Crystal & Space group & Method & Result \\
\hline
orthorhombic AuLa₄KO₈ & #65 & ML-DFT-r2SCAN & electronic band gap at the r2SCAN level without SOC 2.39 eV \\
tetragonal Au₂Rh₆Zr₄Hf₃ & #119 & ML-DFT-r2SCAN & interband imaginary permittivity ε″ at 0.75 eV 48.7 \\